Rough figures, taken from calculations and perturbed at random

## monoclinic HfO2, C occupying one O site immediately neighbouring F at a site normally held by O
approximate HSE06 results
remark: at or just beyond a band edge in HSE06
-1/-2 charge-state transition energy above the VBM: 5.66 eV